ML-DFT (r2SCAN) predicts that the (11-20) face of zinc indium gallium oxide (ZnInGaO4) in R3m (from the bulk band edges) has an E_vac − E_VBM of 6.21 eV.
ML-hybrid DFT (HSE06) gives the Al_Hg defect in silver mercury aluminum selenide (AgHg2AlSe4) in I-42m (remark: further charges may be stable) an E(+1/0) - E_VBM of 0.95 eV.
ML-r²SCAN+rVV10 gives monolayer WSe2 on Ti(10-10) a rigid work of separation of 1.86 J/m².
ML-r²SCAN+rVV10 gives 50ZnO·22.8MgO·8.7In2O3·18.5SiO2 glass (remark: a learned potential made the glass) an E_form of -2.17 eV per atom.